Machine-learning estimates, not calculations

## NaCl-type HoS (100) deposited on rhombohedral LiPb (11-20)
ML-r²SCAN+rVV10 results
work per unit area to separate the interface into two free surfaces: 0.9 J m⁻²

## Fd-3m Ge(111) on P-3m1 AgScSe2(10-10)
ML-r²SCAN+rVV10 results
work per unit area to separate the interface into two free surfaces: 1.5 J m⁻²

## C2/m Ni3Sn4(100) on Pm-3m K3OI(100)
ML-r²SCAN+rVV10 results
remark: this method failed a lab check: work of separation
work per unit area to separate the interface into two free surfaces: 1.7 J m⁻²

## V2O5 (001) (shcherbinaite structure)–Au (001) interface
ML-r²SCAN+rVV10 results
remark: this method failed a lab check: a work of adhesion's change between two substrates
reversible work per unit area to separate the interface into two free surfaces: 0.6 J m⁻²

## tetragonal TiSb2 (110) deposited on tetragonal CuAl2 (211)
ML-r²SCAN+rVV10 results
work per unit area to separate the interface into two free surfaces: 1.9 J m⁻²

## Si3N4 (10−10) (β-silicon nitride structure)–Ag (001) interface
ML-r²SCAN+rVV10 results
remark: this method failed its lab check
reversible work per unit area to separate the interface into two free surfaces: 0.9 J m⁻²

## Fm-3m Xe(111) on C2221 Y3TaO7(110)
ML-r²SCAN+rVV10 results
work per unit area to separate the interface into two free surfaces: 0.2 J m⁻²

## face-centered cubic Ag (111) deposited on hexagonal LaGa2 (10-12)
ML-r²SCAN+rVV10 results
work per unit area to separate the interface into two free surfaces: 1.7 J m⁻²

## P-6m2 NbN(10-10) on Pm-3m LaPd3(110)
ML-r²SCAN+rVV10 results
work per unit area to separate the interface into two free surfaces: 2.3 J m⁻²

## α-Pt2Si (100) deposited on face-centered cubic Ag (110)
ML-r²SCAN+rVV10 results
work per unit area to separate the interface into two free surfaces: 2.5 J m⁻²

## cubic TiCoSb (110) deposited on perovskite SrBiO3 (010)
ML-r²SCAN+rVV10 results
work per unit area to separate the interface into two free surfaces: 3.2 J m⁻²

## P21/c SrNb2O6(011) on R-3m LaCuO2(01-12)
ML-r²SCAN+rVV10 results
work per unit area to separate the interface into two free surfaces: 1 J m⁻²

## Cmce KO(111) on Pmc21 AlInN2(010) [wurtzite (10-10)]
ML-r²SCAN+rVV10 results
work per unit area to separate the interface into two free surfaces: 0.6 J m⁻²

## Re(0001) on Ta3N5(110) (pseudobrookite structure)
ML-r²SCAN+rVV10 results
remark: this method failed its lab check
reversible work per unit area to separate the interface into two free surfaces: 2.8 J m⁻²

## B2 TiTc (110) deposited on P-AuBr (001)
ML-r²SCAN+rVV10 results
remark: this method failed a lab check: work of separation
work per unit area to separate the interface into two free surfaces: 2 J m⁻²

## tetragonal Ga2Te5 (100) deposited on tetragonal Ca4As2O (101)
ML-r²SCAN+rVV10 results
work per unit area to separate the interface into two free surfaces: 0.7 J m⁻²